Q: What does ML-r2SCAN give for Ba2Ag6Al3 (R-3c)?
A: The interband contribution to ε2 at 1 eV is 38.0.

Task: estimate the ML-r2SCAN result for LiScIrAs (P21/m).
Answer: interband contribution to ε2 at 1 eV 19.4